Output of a DFT surrogate

cubic aluminum arsenide (space group F4̄3m, cubic), Zn replacing Al (ZnAl) by ML-HSE (remark: further charges may be stable) → ε(0/-) − Ev 0.1 eV
FeAl/6H-SiC (0001) metal-semiconductor junction by ML-r²SCAN → interface energy 1.7 J/m2
orthorhombic NiInO(VO₄) (space group Pnma, orthorhombic), neutral vanadium vacancy (Vac_V), V-rich conditions by ML-r²SCAN → formation energy 12.0 eV
monoclinic Na₄Sr₂GeAs₄ (space group Cc, monoclinic) by ML-r²SCAN → shear elastic modulus 21 GPa